the NbN(110)/V(110) interface was studied in ML-r²SCAN+rVV10 (remark: this method failed a lab check), where its work of separation W_sep equals 4.8 J m⁻².
a-Si₀.₆₆B₀.₂₆Hf₀.₀₈O₁.₄₀₇N₀.₃₀₉ was studied in ML-r²SCAN+rVV10 (remark: a learned potential made the glass), where its elastic modulus equals 77 GPa.
A (110)-oriented surface of cubic ReAg₃O₄Se [P2₁3, cubic] was studied in ML-r2SCAN, where its ionization energy equals 6.1 eV.
Within ML-r2SCAN, a (11-20)-oriented surface of hexagonal Rh₃Pt₂Co₁₀Lu₅ [P6₂22, hexagonal] is found to have a surface energy σ of 1.9 J m⁻².
A dilute Sc impurity in hexagonal metallic silver [P6₃/mmc, hexagonal] was studied in ML-r2SCAN, where its solution enthalpy referenced to the pure solute element equals -0.4 eV.
Within ML-r2SCAN, a-Si₀.₄₁Mg₀.₃₃Ti₀.₂₆O₀.₉₉₈N₀.₄₄₈ (remark: a learned potential made the glass) is found to have a formation energy of -2.4 eV atom⁻¹.
The point defect O_As in hexagonal SrLiAs [P-6m2, hexagonal] was studied in ML-HSE06 (remark: further charges may be stable), where its acceptor ionization energy (0/-1) equals 1.6 eV.
SnFe(SO4)F [P-1] (at 300 K) was studied in ML-r²SCAN+U, where its κ_lat without phonon-isotope scattering equals 0.9 W m⁻¹ K⁻¹.
ScPtSb(110) (F-43m) deposited on LiZnN(110) (F-43m) was studied in ML-r²SCAN+rVV10 with HSE06 band edges, where its valence band lineup (film measured from the substrate) equals 1.6 eV.
Within ML-r²SCAN+rVV10, a (201)-oriented surface of orthorhombic In₄Te₃SeS₂ [P222₁, orthorhombic] (from the bulk band edges) is found to have an ionization energy of 5.9 eV.
Within ML-r2SCAN, orthorhombic Pu₂Ge₅Pt [Immm, orthorhombic] is found to have a predicted band gap of 0.0 eV.
Within ML-r2SCAN, TaB on AlN(0001) is found to have an interface energy per unit area of 3.3 J m⁻².
The point defect Li_Zn in orthorhombic ZnSr₂S₃ [Pnma, orthorhombic] was studied in ML-r²SCAN with HSE06 band edges (remark: further charges may be stable), where its acceptor ionization energy (0/-1) equals 0.5 eV.
the interface of GaP with In₀.₄₃₇₅Al₀.₃₇₅Ga₀.₁₈₇₅As on a (001) GaAs₀.₀₆₂₅Sb₀.₉₃₇₅ substrate was studied in ML-HSE06+SOC (remark: this method failed a lab check), where its conduction band lineup (second layer measured from the first layer) equals 0.1 eV.
Within ML-r²SCAN on a learned potential's paths, C diffusion via vacancies in cubic Ti₃SiC₄ [Pm-3m, cubic] (path: the easiest) is found to have a migration energy barrier of 2.8 eV.
Within ML-HSE06, the point defect B_Ge in monoclinic AlSr₂GeP [P2₁/m, monoclinic] (remark: further charges may be stable) is found to have an acceptor ionization energy (0/-1) of 0.3 eV.